Machine-learning estimates, not calculations

Crystal; Symmetry; System; Functional; Remark; Result
silicon; -; complex of the Si_i defect and Cr at an interstitial site at nearest-neighbour separation; ML-predicted HSE06; shallow levels aren't counted; transition level for +2/+1 relative to the VBM 0.07 eV
bixbyite In2O3; -; Si substituting for In and the Cr interstitial on neighbouring sites; ML-estimated HSE06; shallow levels aren't counted; transition level above valence band (+2/+1) 2.18 eV
β-Ga2O3; -; Ta on the Ga sublattice in the first coordination shell of the Si-on-Ga substitution; estimated HSE06; shallow levels aren't counted; transition level above valence band (+3/+2) 3.09 eV
β-Si3N4; -; first-neighbour pair formed by Li occupying one Si site and the Te-on-N substitution; estimated HSE06; shallow levels aren't counted; transition level above valence band (+2/+1) 1.19 eV
zinc-blende AlAs; -; O at a site normally held by As adjacent to the V_Al defect; ML-estimated HSE06; shallow levels aren't counted; 0/-1 level, VBM-referenced 0.77 eV
rock-salt MgO; -; 1NN complex of Zn on the Mg sublattice with one B atom in place of a host Mg atom; ML-HSE06; shallow levels aren't counted; transition level above valence band (0/-1) 5.94 eV
monoclinic HfO2; -; empty O lattice site adjacent to a single Fe interstitial; estimated HSE06; shallow levels aren't counted; ε(+6/+5) above the valence band maximum 0.3 eV
α-Al2O3; -; P substituting for O as a nearest neighbour of one Be atom in place of a host Al atom; surrogate HSE06; shallow levels aren't counted; (+2/0) level measured from the valence band maximum 2.79 eV
HfZrO4; Pc; Re at a Hf site beside a Mg atom occupying a Zr site, an ordered alloy; surrogate HSE06; shallow levels aren't counted; transition level for -1/-2 relative to the VBM 4.06 eV
2H-WSe2; P63/mmc; Cu in place of one W atom paired with a Se_i interstitial; ML-predicted HSE06; shallow levels aren't counted; location of ε(0/-1) above the valence band edge 0.39 eV
wurtzite AlN; -; As on N's site next to interstitial Cl; ML-estimated HSE06; shallow levels aren't counted; +2/+1 level relative to the VBM 0.93 eV
zinc-blende GaAs; -; first-neighbour pair formed by the Na_Ga substitutional defect and the H_i defect; ML-estimated HSE06; shallow levels aren't counted; energy of the 0/-1 transition above the valence band top 0.07 eV
cubic InP; F-43m; Mo_In-K_i complex; ML-HSE06; shallow levels aren't counted; transition level above valence band (+1/0) 1 eV
Cu2O; Pn-3m; first-neighbour pair formed by Cl substituting for O and Cl at a site normally held by O; ML-predicted HSE06; shallow levels aren't counted; transition level above valence band (+2/0) 0.86 eV
hafnon, HfSiO4; -; Al_Si-C_Si pair; surrogate HSE06; shallow levels aren't counted; transition level for +2/+1 relative to the VBM 0.19 eV
fluorite CeO2; -; nearest-neighbour configuration of an extra Mn atom between lattice sites and the Fe_i defect; ML-HSE06; shallow levels aren't counted; ε(+1/0) − E_V 3.04 eV
anatase TiO2; -; magnesium in place of one titanium atom beside substitutional iron on the titanium sublattice; ML-HSE06; shallow levels aren't counted; transition level for -1/-2 relative to the VBM 1.35 eV
zinc-blende CdTe; -; complex of Zn at a Cd site and an extra, interstitial Ni atom; ML-predicted HSE06; shallow levels aren't counted; energy of the +1/0 transition above the valence band top 0.54 eV
wurtzite GaN; -; substitutional Ga on the N site next to an interstitial H atom; surrogate HSE06; shallow levels aren't counted; +5/+3 level, VBM-referenced 0.19 eV
α-quartz SiO2; -; Sb_Si-Cu_i complex; ML-predicted HSE06; shallow levels aren't counted; position of the +1/0 level above the VBM 3.23 eV
hexagonal La2O3; -; O vacancy paired with P substituting for O at nearest-neighbour distance; ML-estimated HSE06; shallow levels aren't counted; thermodynamic charge transition level (+3/+1) from the valence band 2.41 eV
4H-SiC; -; Sr on C's site next to interstitial H; estimated HSE06; shallow levels aren't counted; transition level for 0/-1 relative to the VBM 1.81 eV
sinoite (Si2N2O); -; nearest-neighbor pair of substitutional Hf on the Si sublattice and C at a N site; ML-predicted HSE06; shallow levels aren't counted; (+1/0) level measured from the valence band maximum 0.42 eV
monoclinic ZrO2; -; La in place of one Zr atom beside an As atom occupying a Zr site; ML-estimated HSE06; shallow levels aren't counted; transition level for 0/-2 relative to the VBM 3.43 eV